Estimates, from a fitted model

For each compound: ML-estimated Debye temperature [kelvin]; ML-estimated polycrystalline bulk modulus [GPa]; ML-estimated volume per atom [Å³]
GdFeAs2.82P0.18: 320 102 18.20
Ga5NiTe8 (P-42c, No. 112): 200 35.2 29.2
BaAlPt: 190 56 25.4
TmSiIr3 (Pm-3m, No. 221): 300 222 15.65
NbBPd2 (Fm-3m, No. 225): 290 209 13.05
In6SnSe11: 180 31.2 28.3
MgGe2Co2 (I4/mmm, No. 139): 410 116 14.53
SrLi2MgNi3Ge3: 310 61 16.80
NbSnSbAs: 270 91 22.2
AlTaNi2Sn2 (R3m, No. 160): 370 133 17.57
Zr3Al7: 540 113 17.55
MnPbTb: 210 66 23.8
Li2Te2As: 190 23.9 24.8
Rb3PtH5: 180 16.5 20.1
Bi14S1.8O1.2: 120 44.5 30.4
Cr5Se4: 280 66 17.21
TbRhSb: 250 111 21.0
Ba4.6Sr0.4Ga4Bi5: 160 35.0 34.7
Mn2SnN4O4: 310 45.5 14.31
Y6Bi2Rh: 210 60 27.6
Ga1.66Mo5P1.34: 400 229 14.58
Ba3Mg2Si2P6 (C2/c, No. 15): 300 50 25.3
NaTbSe2: 250 40.7 25.8
Bi2Rh3.325Ir0.175S2 (C2/m, No. 12): 200 104 18.92
K2Mn3Se4: 190 25.3 26.4
Ga20.7Mo4S0.3: 260 85 17.70
Zr2Pd3Ru: 280 179 16.52
Ni2GeP4O14: 570 84 11.59
EuZn1.9Mg0.1Sb2: 210 44.7 26.6
Cu4GdH: 290 112 13.05
SrNd3Au: 140 31.7 35.2
Ta4Pt3F16: 220 53 14.44